| Crystal | Symmetry | Case | Theory | Remark | Trap level E<sub>t</sub> − E<sub>v</sub> (0/-) [eV] |
|---|---|---|---|---|---|
| SrTeO<sub>4</sub> | No. 60 | arsenic on the oxygen site (As<sub>O</sub>) | ML-r2SCAN with HSE06 band edges | further charges may be stable | 3.10 |